Output of a DFT surrogate for real and hypothetical materials (not calculations):

Li8VCuO8 in C2/m by ML-r2SCAN+U -> electron effective mass m* 4.7 m0
Sr3Al11Ga3Ag in Imm2 by ML-DFT-r2SCAN -> predicted band gap 0.00 eV
MgIn2GeN4 in I-42m, Cu on Ge's site by an ML model of the study of a defect (r2SCAN, against HSE06's band edges) (remark: further charges may be stable) -> defect formation enthalpy at mid-gap E_F under the growth conditions most favourable to the defect 4.11 eV
tetragonal FePd5Zn2 in I4/mmm, #139, (114) slab by ML-DFT-r2SCAN -> WF 4.74 eV
cubic AcMnO3 in Pm-3m, #221 by ML-DFT-r2SCAN -> predicted band gap 0.00 eV
crystalline MoAlC2/amorphous ZrO2 stack by ML-DFT-r2SCAN (remark: a learned potential made the glass; this method failed a lab check) -> effective workfunction Φ_eff 3.83 eV
P63/mmc Nd(0001) on P63mc CdS(10-10) by ML-r2SCAN+rVV10 (remark: this method failed a lab check) -> work of separation per unit area 2.01 J/m²
Cd(0001)/single-layer WS2 contact by ML-r2SCAN+rVV10 -> unrelaxed work of adhesion 0.44 J/m²
Hg2MoO4 in P2/c by ML-DFT-r2SCAN -> total (electronic + ionic) dielectric constant 15.6
Ba4TlCu8AsPd3 in P321 by ML-DFT-r2SCAN -> electron-phonon resistivity at 300 K 33.2 μΩ-cm
Ti2VMn5Co4Si4 in P-42m by ML-DFT-r2SCAN -> shear modulus G 130 GPa
amorphous Ge10Sb58Te32 by ML-r2SCAN+rVV10 (remark: a learned potential made the glass) -> volumetric mass density 5.98 g/cm3
hexagonal zirconium in P63/mmc, #194, dilute Mo impurity by ML-DFT-r2SCAN -> heat of solution with respect to the pure elemental solute 1.24 eV
rhombohedral Mg2MnO6W in R3, #146, (10-10) slab by ML-DFT-r2SCAN -> VBM depth below vacuum 4.79 eV
trigonal Cs2O8P2Zr in P-3m1, #164 by ML-DFT-r2SCAN -> hole effective mass m_p* 6.8 m0
orthorhombic AgAsO4Sr in P212121, #19 by ML-DFT-r2SCAN (remark: without LO-TO splitting) -> top zone-centre optical mode 838 cm⁻¹